Estimated by a model fitted to DFT

- Fd-3m LaRu2(111)/I4/mmm BaO2(001) junction: ML-predicted r²SCAN+rVV10 (remark: this method failed a lab check: work of separation) ideal work of separation (W_sep) 3.3 J m-2
- Pm-3m LiTl(100)/F-43m GaP(100) junction: ML-predicted r²SCAN+rVV10 (remark: this method failed a lab check: work of separation) ideal work of separation (W_sep) 1.4 J m-2
- Im-3m Mo(100)/P6_3mc BeO(10-10) junction: ML-predicted r²SCAN+rVV10 (remark: this method failed a lab check: work of separation) ideal work of separation (W_sep) 1.4 J m-2
- Fd-3m LiZn(111)/Im-3m Na(110) junction: ML-predicted r²SCAN+rVV10 ideal work of separation (W_sep) 0.6 J m-2
- I4/mcm Ir3Si(110)/I4/mmm In(001) junction: ML-predicted r²SCAN+rVV10 ideal work of separation (W_sep) 3.6 J m-2
- P6_3/mmc Tl(10-10)/I4_1/amd Sn(100) junction: ML-predicted r²SCAN+rVV10 ideal work of separation (W_sep) 0.9 J m-2
- Fm-3m LaH2(111)/P-3m1 TiS2(0001) junction: ML-predicted r²SCAN+rVV10 (remark: this method failed a lab check: work of separation) ideal work of separation (W_sep) 2 J m-2
- Pm-3m ScPt(110)/Pn-3m SiC2N4(110) junction: ML-predicted r²SCAN+rVV10 (remark: this method failed a lab check: work of separation) ideal work of separation (W_sep) 1 J m-2